tetragonal CuGe$_{2}$InP$_{4}$ (P$\bar{4}$2$_{1}$m) / ML-r2SCAN+rVV10 / hole mass: 0.40 m_e
triclinic F$_{2}$H$_{10}$N$_{4}$S$_{2}$Si$_{26}$ (P$\bar{1}$) / ML-r2SCAN+rVV10 / hole mass: 0.88 m_e
C4H10AgCl2O10 (C2/c) / ML-r2SCAN+rVV10 / hole mass: 10.8 m_e
monoclinic Ge$_{3}$K$_{4}$O$_{18}$Rb$_{2}$Te$_{3}$ (P2$_{1}$/c) / ML-DFT (r2SCAN) / hole mass: 21.1 m_e
TaV2InS10 (Pca21) / ML-r2SCAN+rVV10 / hole mass: 3.8 m_e
monoclinic Cr$_{2}$CuFeO$_{8}$ (C2/m) / ML-r2SCAN+U / hole mass: 4.2 m_e
monoclinic Nb$_{2}$O$_{7}$Sn (C2/c) / ML-DFT (r2SCAN) / hole mass: 4.0 m_e
CaRuCl6 (R-3m) / ML-DFT (r2SCAN) / hole mass: 6.1 m_e
triclinic HLi$_{2}$O$_{9}$P$_{3}$ (P1) / ML-DFT (r2SCAN) / hole mass: 17.8 m_e
monoclinic Br$_{4}$NaU (C2/m) / ML-r2SCAN+rVV10 / hole mass: 9.7 m_e
BaHf(AsO4)2 (C2/m) / ML-DFT (r2SCAN) / hole mass: 3.8 m_e
monoclinic F$_{6}$MgNa$_{4}$ (P2/m) / ML-DFT (r2SCAN) / hole mass: 13.3 m_e